Estimates for ideal, clean interfaces

surrogate r²SCAN+rVV10 predicts that the rhombohedral AlF3(0001)/cubic Na2S(111) interface has a W_sep of 0.48 J/m2.
surrogate r²SCAN+rVV10 predicts that the face-centered cubic Ag(100)/hexagonal Sc5Si3(10-10) interface has a W_sep of 2.36 J/m2.
surrogate r²SCAN+rVV10 gives the cubic Si(110)/orthorhombic TlF(100) interface a W_sep of 0.37 J/m2.
surrogate r²SCAN+rVV10 gives the tetragonal CoPt(100)/cubic La2Hf2O7(110) interface (remark: this method failed a lab check: work of separation) a W_sep of 1.27 J/m2.